Si0.62Al0.26Y0.12O0.982N0.552 glass by ML-HSE06 (remark: a learned potential made the glass) -> estimated bandgap with tail states 4.49 eV
(SiO2)0.958(Ta2O5)0.042 glass by ML-HSE06 (remark: a learned potential made the glass) -> estimated bandgap with tail states 5.99 eV